Approximate values: calculated results with some random noise added.

At the approximate DFT-HSE06 level, the transition level (2+/0) above E_v for Be on In's site next to a vacancy of P in zinc-blende InP (F-43m) is 0.36 eV.
Checked the approximate DFT-r2SCAN transition level (1-/3-) above E_v for a nearest-neighbor S_O–N_i pair in monoclinic hafnia (P21/c, no. 14) (remark: S_O–N_i(-1) can rearrange into a lower defect; S_O–N_i(-3) may not be converged; S_O–N_i can rearrange into a lower defect; a level of S_O–N_i may be missing) and got about 2.56 eV.
The donor level (1+/0) above E_v that approximate DFT-r2SCAN assigns to a nearest-neighbor Ti_Zr–V_O pair in baddeleyite (zirconium dioxide) is 3.52 eV.
Modelling Cd_Ga in gallium nitride (GaN) with approximate DFT-r2SCAN, one finds that the acceptor ionization energy (0/1-) is about 0.06 eV.
With approximate DFT-r2SCAN, the transition level (1+/1-) above E_v for a nearest-neighbor F_O–Mg_Hf pair in ordered Hf0.5Zr0.5O2 (Pc, no. 7, an ordered alloy) (remark: the host may rearrange around F_O–Mg_Hf(+1)) is 0.75 eV.
The approximate DFT-r2SCAN number for the triple donor level (3+/2+) above E_v of a nearest-neighbor As_Si–Cl_C pair in 4H-silicon carbide (P63mc, no. 186) is 0.64 eV.
The approximate PBE0 functional places the transition level (2+/0) above E_v for As on Ge's site next to Sb on Ge's site in rutile GeO2 (P42/mnm) at 3.53 eV.
For Ca on Al's site next to a vacancy of Al in α-Al2O3 (R-3c) (remark: Ca_Al–v_Al(-1) can rearrange into a lower defect; Ca_Al–v_Al can rearrange into a lower defect), we find the approximate DFT-r2SCAN double acceptor level (1-/2-) above E_v to be about 1.23 eV.
The entry for a nearest-neighbor Ti_Hf–V_Hf pair in hafnon (hafnium silicate) (remark: the host may rearrange around Ti_Hf–v_Hf(+2); the host may rearrange around Ti_Hf–v_Hf(+1)) records the approximate PBE0 double donor level (2+/1+) above E_v as about 1.01 eV.
Approximate DFT-r2SCAN predicts the double acceptor level (1-/2-) above E_v for Mo vacancy in 2H-MoS2 (P63/mmc) to be 0.65 eV.
When a nearest-neighbor Zn_Sn–Zn_Sn pair in rutile tin dioxide (remark: the host may rearrange around Zn_Sn–Zn_Sn(-2)) is treated with approximate PBE0, the triple acceptor level (2-/3-) above E_v is about 2.73 eV.
The acceptor ionization energy (0/1-) that approximate DFT-r2SCAN assigns to a defect pair of substitutional Ge on the Si site and substitutional vanadium on the Si site in 4H-silicon carbide (P63mc, no. 186) is about 2.30 eV.
Using approximate DFT-HSE06, we find that the double donor level (2+/1+) above E_v for C on Al's site next to Si on Al's site in α-Al2O3 (R-3c) is 4.18 eV.
We report the approximate PBE0 acceptor ionization energy (0/1-) for a nearest-neighbor B_Al–V_N pair in aluminum nitride (AlN) (remark: B_Al–v_N can rearrange into a lower defect) as 4.90 eV.
System: a vacancy of Si next to a vacancy of Si in zinc-blende SiGe (F-43m, an ordered alloy) (remark: v_Si–v_Si(+1) can rearrange into a lower defect; v_Si–v_Si(0) can rearrange into a lower defect; v_Si–v_Si can rearrange into a lower defect); functional: approximate DFT-r2SCAN; donor level (1+/0) above E_v: 0.2 eV.
